Estimates for ideal, clean interfaces

* film of antifluorite Na₂Te(110) on SiC(110) (F-43m): surrogate r2SCAN+rVV10 work of separation (WoS) 0.82 J m-2
* I4/mmm TiAl3(001) on P-3m1 SiTe2(01-11): surrogate r2SCAN+rVV10 work of separation (WoS) 2.38 J m-2
* I4/mcm Mo5Si3(100) on I4/m Ta4N5(001): surrogate r2SCAN+rVV10 work of separation (WoS) 2.99 J m-2
* film of Pu2C3-type Y₂C₃(100) on cubic TbHg(100): surrogate r2SCAN+rVV10 work of separation (WoS) 2.84 J m-2
* film of tetragonal V₃B₂(201) on orthorhombic Sc₂Te₃(001): surrogate r2SCAN+rVV10 (remark: this method failed a lab check: work of separation) work of separation (WoS) 1.79 J m-2
* film of orthorhombic FeAl₆(100) on tetragonal Ni₃P(100): surrogate r2SCAN+rVV10 work of separation (WoS) 3.31 J m-2
* film of hexagonal Nb₃Se₄(10-10) on fcc Pt(100): surrogate r2SCAN+rVV10 work of separation (WoS) 2.54 J m-2
* film of cubic V₃Si(100) on cubic BP(110): surrogate r2SCAN+rVV10 (remark: this method failed a lab check: work of separation) work of separation (WoS) 3.23 J m-2
* Fd-3m Pd13Te3(100) on I4/mmm Ca4P2O(001): surrogate r2SCAN+rVV10 (remark: this method failed a lab check: work of separation) work of separation (WoS) 1.99 J m-2
* film of tetragonal Ti₂N(111) on rhombohedral KLuS₂(10-14): surrogate r2SCAN+rVV10 (remark: this method failed a lab check: work of separation) work of separation (WoS) 1.16 J m-2
* Im-3m Mo(100) on Im-3m W(111): surrogate r2SCAN+rVV10 work of separation (WoS) 5.7 J m-2
* film of tetragonal CuAu(110) on tetragonal Hf₅Te₄(110): surrogate r2SCAN+rVV10 work of separation (WoS) 1.64 J m-2
* film of zircon-type CaCrO₄(100) on rhombohedral KPrO₂(0001): surrogate r2SCAN+rVV10 work of separation (WoS) 0.71 J m-2
* P4/nmm LaSF(001) on C2/c Li3TaO4(001): surrogate r2SCAN+rVV10 work of separation (WoS) 0.92 J m-2
* film of cubic LiCl(100) on tetragonal CuGaS₂(110): surrogate r2SCAN+rVV10 work of separation (WoS) 0.35 J m-2
* YVO₄(100)/Pb(001) interface: surrogate r2SCAN+rVV10 (remark: this method failed a lab check: a work of adhesion's change between two substrates) interfacial cleavage energy 0.39 J m-2
* film of rock-salt TbAs(100) on tetragonal CuGaSe₂(110): surrogate r2SCAN+rVV10 (remark: this method failed a lab check: work of separation) work of separation (WoS) 0.71 J m-2
* film of fcc Pt(111) on cubic Ca₃BiN(110): surrogate r2SCAN+rVV10 (remark: this method failed a lab check: work of separation) work of separation (WoS) 1.78 J m-2
* film of hexagonal ScB₂(0001) on L12 ScRh₃(110): surrogate r2SCAN+rVV10 work of separation (WoS) 5.33 J m-2
* film of β-CdUO₄(010) on cubic RbCaF₃(100): surrogate r2SCAN+rVV10 work of separation (WoS) 0.59 J m-2
* film of L21 Co₂FeAl(111) on xenotime TbPO₄(100): surrogate r2SCAN+rVV10 (remark: this method failed a lab check: work of separation) work of separation (WoS) 1.21 J m-2
* film of cubic HfC(100) on monoclinic Ni₃Sn₄(20-1): surrogate r2SCAN+rVV10 work of separation (WoS) 1.67 J m-2
* KTaO₃(110)/CoAl(110) interface: surrogate r2SCAN+rVV10 (remark: this method failed a lab check: a work of adhesion's change between two substrates) interfacial cleavage energy 1.08 J m-2
* film of orthorhombic CrB(111) on matlockite-type PbBrF(001): surrogate r2SCAN+rVV10 (remark: this method failed a lab check: work of separation) work of separation (WoS) 0.45 J m-2